Machine-learning estimates, not calculations

Compound, Symmetry, Case, Method, Binding energy E_b (energy released on pairing) for Fe_In× + F_i′ ⇌ (Fe_In-F_i)′ [eV]
bixbyite indium oxide, Ia-3, F-Fe pair (F_i–Fe_In), ML-estimated hybrid DFT (HSE06), 0.02